# Output of a DFT surrogate (not calculations)

ML-HSE06 run on Ag2Zn2SiO5 [P63], (11-20) surface, from the bulk band edges finished: ionization potential = 6.68 eV
ML-r²SCAN with HSE06 band edges run on orthorhombic CaC2O4 [Pmna], Br substituting for O (Br_{O}) (remark: further charges may be stable) finished: charge-state transition level (0/+) referenced to the VBM = 2.76 eV
ML-LDA run on tetragonal ZnSi6Ni3Ge2 [I4/mmm] finished: modulus of rigidity (G) = 45.9 GPa
ML-r²SCAN+rVV10 run on B-type pentoxide-structured Ta2O5 (110) covered by Sc (0001) (remark: this method failed a lab check) finished: work of separation (WoS) = 2.99 J/m2
ML-HSE06 run on orthorhombic LiRhF4 [Pnma] finished: ion-clamped dielectric constant = 2.74
ML-r²SCAN with HSE06 band edges run on film of In on diamond (110) (remark: this method failed a lab check) finished: Schottky barrier height for electrons = 4.09 eV
ML-r²SCAN+rVV10 run on monoclinic ZnGaPO [P21/c] finished: formation enthalpy = -1.04 eV atom⁻¹
ML-HSE06 run on trigonal Sr2CaO3 [P-3m1], Cl substituting for O (Cl_{O}) (remark: further charges may be stable) finished: charge-state transition level (0/+) referenced to the VBM = 4.90 eV
ML-r²SCAN run on rhombohedral Ga4SeS3 (11-20) surface [R3m] finished: surface energy = 0.82 J/m2
ML-r²SCAN run on tetragonal Ca4La4CoRu [P4/mmm] finished: bulk modulus B0 = 25.3 GPa
ML-r²SCAN+rVV10 run on trigonal WTeS [P-3m1] finished: modulus of rigidity (G) = 33.5 GPa
ML-r²SCAN run on amorphous Zr0.82La0.18O1.91 (remark: a learned potential made the glass) finished: static dielectric constant = 24.3
ML-r²SCAN run on cubic CuCrO3 [Im-3] finished: bulk modulus B0 = 230 GPa
ML-r²SCAN+rVV10 run on Hf3Sc2InSe8 [C2/m] finished: formation enthalpy = -1.53 eV atom⁻¹
ML-r²SCAN+rVV10 run on tetragonal WSi2 (110) on trigonal Sc2C (0001) (remark: this method failed a lab check) finished: work of interfacial separation = 3.56 J/m2
ML-r²SCAN run on cubic La2Tl2TeO5 (100) surface [Pm-3m] finished: ionization potential = 4.61 eV
ML-r²SCAN+rVV10 with HSE06 band edges run on paratellurite-structured TeO2 (100) covered by Sb (0001) finished: Schottky barrier height for electrons = 1.94 eV
ML-r²SCAN run on orthorhombic CsSbTe (100) surface [Pnma] finished: ionization potential = 3.58 eV
ML-r²SCAN+rVV10 run on AgMg(110) on SnO2(110) (rutile structure) (remark: this method failed a lab check) finished: work of separation (WoS) = 1.92 J/m2
ML-r²SCAN+rVV10 with HSE06 band edges run on I4mm Pb2ZrTiO6(100) [perovskite (110)] on Pm-3m BaSnO3(110) finished: VBM of Pb2ZrTiO6 relative to BaSnO3 = 1.01 eV
an ML model of the study of adsorption in HSE06+D4 (starting from r²SCAN+rVV10's structures) run on LaSbSe [P4/nmm], (100) surface finished: S* adsorption energy ΔE_ads (hybrid DFT, HSE06+D4) = -0.78 eV
ML-r²SCAN+rVV10 run on orthorhombic Hg2GeO4 [P212121] finished: formation enthalpy = -1.01 eV atom⁻¹
ML-r²SCAN+rVV10 run on amorphous Hf0.48Ti0.39La0.13O1.935 (remark: a learned potential made the glass) finished: mass density (ρ) = 6.99 g/cm^3
ML-r²SCAN+rVV10 with HSE06 band edges run on rutile IrO2 (100)/rhombohedral IrF3 (10-14) stack, lattice match 2 (remark: this method failed a lab check) finished: Schottky barrier height for electrons = 2.32 eV
ML-r²SCAN run on monoclinic SnSi3O9 [Cc] finished: ion-clamped dielectric constant = 2.52
ML-r²SCAN+U run on CrSO4·3H2O [Cc], at 300 K finished: monoisotopic lattice thermal conductivity = 1.79 W m⁻¹ K⁻¹
ML-r²SCAN run on Co in Ru at 800 K finished: ΔG_seg at grain boundaries = -0.33 eV
ML-HSE06 run on Rb4Y4MnZn3Cl24 [P-31c] finished: estimated Eg = 5.12 eV
ML-r²SCAN run on trigonal LaYAg2Sn2 [P3m1] finished: plasma frequency = 1.57 eV
ML-r²SCAN+U run on monoclinic VCrGeO6 [C2/m], T = 300 K finished: monoisotopic lattice thermal conductivity = 12.7 W m⁻¹ K⁻¹
ML-r²SCAN run on ZnFe7PdAu2 [C2/m] finished: plasma frequency = 5.36 eV
ML-r²SCAN+U and HSE06 run on triclinic Gd6Ti3ZnCu2O18 [P-1] finished: ion-clamped dielectric constant = 4.68